# A fitted model's guesses for real and hypothetical materials (not first-principles results)

Task: estimate the ML-DFT-r2SCAN result for CuF3 (space group R-3c) (remark: without LO-TO splitting).
Answer: ω_max(Γ) 563 cm⁻¹

Q: What does ML-DFT-r2SCAN give for Bi2Cu5La4O14 (space group P-1) (remark: without LO-TO splitting)?
A: The ω_max(Γ) is 620 cm⁻¹.

Q: What does ML-DFT-r2SCAN give for KSr3Mn3TcAs3F11 (space group #2) (remark: without LO-TO splitting)?
A: The ω_max(Γ) is 448 cm⁻¹.

Task: estimate the ML-DFT-r2SCAN result for Pt(AsO4)F (space group #12) (remark: without LO-TO splitting).
Answer: ω_max(Γ) 895 cm⁻¹

Q: What does ML-r2SCAN+rVV10 give for SrPO4 (space group #69) (remark: without LO-TO splitting)?
A: The ω_max(Γ) is 1173 cm⁻¹.

Q: What does ML-r2SCAN+U give for GaFe3O6 (space group #146) (remark: without LO-TO splitting)?
A: The ω_max(Γ) is 657 cm⁻¹.

Task: estimate the ML-r2SCAN+U result for CoNi4As5O18 (space group #20) (remark: without LO-TO splitting).
Answer: ω_max(Γ) 923 cm⁻¹

Task: estimate the ML-DFT-r2SCAN result for In3Ga2As4P (space group #17) (remark: without LO-TO splitting).
Answer: ω_max(Γ) 320 cm⁻¹